This document contains no calculations or measurements, only machine-learned estimates of what each named method would give. Some random noise has been added.

Density functional theory with estimated r2SCAN puts the solute segregation energy (energy with the dopant at its preferred interface site less that with it in the semiconductor) for Sn at a site normally held by Si where Y5Ge3 (Mn5Si3 type) meets Si(001) (remark: an idealized interface) at -0.67 eV.
This section concerns Ru2Si (Co2Si type) on SiGe(110) with a single C interstitial at the interface (remark: an idealized interface), whose segregation energy (energy change on moving the dopant from inside the semiconductor to its most stable interface site) in estimated r2SCAN is -1.3 eV.
The estimated r2SCAN value of the interfacial segregation energy (energy at the preferred interface site, taking the semiconductor interior as zero) for H at an interstitial site at the junction of amorphous Ta0.8B0.2O2.3 and Si3Ge(001) (remark: an idealized interface; a learned potential made the glass) is about -1.4 eV.
Estimated r2SCAN | the Er3Si5/Ge(001) heterointerface hosting Al occupying one Ge site (remark: an idealized interface) | segregation energy | -0.93 eV
For the Ta2B/Si(001) heterointerface hosting Sb substituting for Si (remark: an idealized interface), the segregation energy (energy change on moving the dopant from inside the semiconductor to its most stable interface site) at the estimated r2SCAN level of theory is -0.3 eV.
Turning to the Mo interstitial in the interfacial region of PtSn (relaxed from COD 1539840)/Si(111) (remark: an idealized interface), the estimated r2SCAN segregation energy (negative when the best interface site is more stable than a site inside the semiconductor) amounts to -1.5 eV.
For an interface between TaRh3 (relaxed from COD 1537859) and Si(110) containing a single Cu interstitial (remark: an idealized interface), the estimated r2SCAN best-site segregation energy is -0.99 eV.
For interstitial F at the plane of contact between CoSi2 and Ge(110) (remark: an idealized interface), the estimated r2SCAN interfacial segregation energy (energy at the preferred interface site, taking the semiconductor interior as zero) is about -0.5 eV.
The segregation energy for one Fe atom in an interstitial position in the interfacial region of HfSi (FeB type)/Ge(110) (remark: an idealized interface), according to estimated r2SCAN, is -3.26 eV.
The predicted segregation energy (negative when the best interface site is more stable than a site inside the semiconductor) for Te on a host lattice site at the junction of Re and SiGe(001) (remark: an idealized interface), using estimated r2SCAN, is about -1.6 eV.
For reference, the estimated r2SCAN energy of segregation (dopant at the optimal interface site minus dopant in the semiconductor) for one As atom in place of a host Si atom at the boundary between Si(001) and a film of Au (fcc) (remark: an idealized interface) is -0.87 eV.
Property: segregation energy (energy change on moving the dopant from inside the semiconductor to its most stable interface site); system: Zn substituting for Si at the boundary between Si3Ge(001) and a film of amorphous Ga2O3 (remark: an idealized interface; a learned potential made the glass); estimated r2SCAN value: about -0.9 eV.
Going by estimated r2SCAN, the segregation energy (dopant energy at the best interface site minus that inside the semiconductor) for one vanadium atom in an interstitial position at the interface of Cr (bcc) on Si(111) (remark: an idealized interface) should be -3.50 eV.
Note that the estimated r2SCAN segregation energy (dopant energy at the best interface site minus that inside the semiconductor) for an interface between PtGe2 (CaCl2 type) and Si(001) containing the Cr_i defect (remark: an idealized interface) is -1.0 eV.
For the Al_i defect at the Si(111) face beneath a layer of NbO (remark: an idealized interface), the segregation energy (minimum dopant energy over interface sites minus its energy within the semiconductor) expected from estimated r2SCAN is -2.5 eV.
Question: For the S_Si substitutional defect at the Si(110) face beneath a layer of Mg (hcp) (remark: an idealized interface), what is the interfacial segregation energy in estimated r2SCAN? Answer: about -2.3 eV.
